# Predictions of a model fitted to DFT (not simulated directly)

Al2Ge2O7 (C2/c), Dy on Al's site, in the growth that favours it most
functional: ML-r2SCAN with HSE06 band edges
remark: further charges may be stable
ΔHf (EF = E_VBM + Eg/2): 1.83 eV